Ti₀.₆B₀.₄O₁.₈/1L-MoS₂ by ML-r²SCAN with hybrid band edges (remark: a learned potential made the glass; this method failed a lab check) => CBO (insulator relative to the semiconductor) 0.83 eV